Source of all values: a machine-learned model estimating the named method's output, not calculations or measurements. Some random noise has been added.

We report the estimated r2SCAN work of separation (relaxed, with the impurity staying on whichever surface gives the lower energy) for the CuAu(101)/TiSi2(010) (C49 structure) boundary decorated with an amount of O equivalent to 1/3 ML (remark: not checked against measurements) as 1.1 J/m2.
In this work, the segregation energy (minimum dopant energy over interface sites minus its energy within the semiconductor) for substitutional B at the interface of Si(001) with an overlayer of YSb (remark: an idealized interface) at the estimated r2SCAN level is -0.5 eV.
Our estimated r2SCAN+rVV10 estimate of the work of separation (relaxed, with the impurity staying on whichever surface gives the lower energy) for the TiN(001)/TaN-ended ε-Fe2N-type Ta2N(11-21) junction incorporating 6.9e14 atoms/cm² of O (remark: this method has passed no lab check, and failed one on pairs that react) is 1.2 J/m2.
Checked the estimated r2SCAN segregation energy (minimum dopant energy over interface sites minus its energy within the semiconductor) for interstitial Li at the junction of Ru and SiGe(001) (remark: an idealized interface) and got -0.3 eV.
Question: For one O atom in an interstitial position at the interface that Si(110) forms with Ca (remark: an idealized interface), what is the segregation energy (dopant energy at the best interface site minus that inside the semiconductor) in estimated r2SCAN? Answer: -2.9 eV.
Q: What is the estimated HSE06 neutral-state binding energy for the first-neighbour pair formed by Mn at an interstitial site and Ti substituting for Ge in Ge? A: 3.0 eV.
Estimated r2SCAN puts the minimum segregation energy (interface minus semiconductor interior, at the most favourable site) for one Al atom in an interstitial position at the plane of contact between Rh and Si(111) (remark: an idealized interface) at about -2.82 eV.
Estimated HSE06 | a defect pair in quartz-type GeO2 with the Au_Ge substitutional defect next to an extra Au atom between lattice sites (remark: all defects neutral) | pairwise binding energy | about 2.0 eV
